Estimates from a network trained on simulations for possibly hypothetical materials (not first-principles results).

Compound & Space group & Functional & Spin polarization P of the electric current [%] \\
\hline
Ti₇Mn₈Ga & No. 160 & ML-DFT-r2SCAN & 16 \\
Hf₁₂Fe₆Ir & No. 204 & ML-DFT-r2SCAN & 9 \\